These notes report only estimates from a machine-learned model of what the named methods would give, not calculations or measurements. Some random noise has been added.

Using estimated r2SCAN, we find that the impurity-modified work of separation for Au (001) on Al-terminated Nb2AlC (0001) with 6.0 atoms/nm² of N trapped beneath the film (remark: not checked against measurements) is 2.02 J/m2.
In the estimated HSE06 description of a complex of Mg at the Si position and interstitial W in zircon-type HfSiO₄, the binding energy (positive if they attract) (between neutral defects) is 7.5 eV.
Estimated binding energy (positive if they attract) (between neutral defects) for a vacancy of O next to interstitial Zn in rutile TiO2 (P42/mnm) (estimated HSE06): -0.19 eV.
The entry for monolayer MoTe2 with a vacancy on the Mo sublattice sitting right next to one Ta atom adsorbed on the sheet records the estimated HSE06 binding energy (drop in energy from two distant neutral defects to one neutral pair) as 3.86 eV.
With the estimated HSE06 functional, the complex binding energy (energy released on pairing) for neutral pair from neutral constituents for a Sn–Te defect pair (Sn_B–Te_As) in zinc blende boron arsenide works out to 0.11 eV.
For reference, the estimated r2SCAN relaxed work of adhesion for the Pd (111)/RuO2 (110) interface with O at 2/3 monolayer coverage (remark: not checked against measurements) is 1.0 J/m2.
When Ag (111) deposited over an amount of S equivalent to 0.60 ML on Ca-terminated CaTiO3 (010) (remark: this method failed a lab check: a work of adhesion's change between two substrates) is treated with estimated r2SCAN+rVV10, the relaxed interfacial work of separation is 0.9 J/m2.
Estimated r2SCAN+rVV10 | the TiN (001)/Al-terminated V2AlC (0001) stack with B at 10.4 atoms per nm² between the layers (remark: this method has passed no lab check, and failed one on pairs that react) | separation energy per unit area (after relaxation, impurity kept on the side that minimizes the energy) | about 2.3 J/m2
What does estimated r2SCAN+rVV10 give for the interfacial work of separation of the Sn (100)-on-Al-terminated V2AlC (0001) interface carrying Cl at a dose of 1.0e15 cm^-2 (remark: this method has passed no lab check, and failed one on pairs that react)? 0.4 J/m2.
The value we adopt for the estimated HSE06 sequential binding energy (energy with which the preformed neutral cluster holds one further neutral interstitial) of a vacancy whose nearest neighbours include one Al in Si with an extra Nb atom between lattice sites attached is about 1.80 eV.
With the estimated r2SCAN functional, the segregation energy (final minus initial energy as the dopant leaves the semiconductor interior for the best interface site) for an interstitial Sc atom at the interface between Mo3Ga (relaxed from COD 4003990) and Si (111) (remark: an idealized interface) works out to about -2.67 eV.
In the case of a Na interstitial neighboring a Nb interstitial in cubic Sc2O3, the binding energy for neutral pair from neutral constituents (isolated defects minus complex) from estimated HSE06 is -0.1 eV.
Estimated HSE06 predicts the pairing energy for neutral pair from neutral constituents (isolated defects minus complex) for the (Sr_Si–Zn_i) defect complex in zincblende SiGe (ordered alloy phase) to be 2.61 eV.
If you need the binding energy (positive if they attract) (between neutral defects) for Sr on Ge's site next to interstitial Ni in diamond-cubic Ge (Fd-3m), estimated HSE06 gives 1.9 eV.
In this work, the relaxed interfacial work of separation for Ga (010)/TiSi (001) with B at an areal density of 11.0 nm^-2 between film and substrate (remark: not checked against measurements) at the estimated r2SCAN level is 1.6 J/m2.
For Be on Ti's site next to Zr on Ti's site in rutile TiO2 (P42/mnm), the binding energy (positive if they attract) (between neutral defects) expected from estimated HSE06 is 0.2 eV.
In the case of the N interstitial at the junction of LaGe and Si (110) (remark: an idealized interface), the interfacial dopant segregation energy from estimated r2SCAN is about -1.6 eV.
Modelling the vacancy-Al pair (Vac<sub>Si</sub>–Al<sub>Ge</sub>) in zinc-blende SiGe (atomically ordered alloy) with estimated HSE06, one finds that the association energy for neutral pair from neutral constituents (positive means attraction) is 1.2 eV.
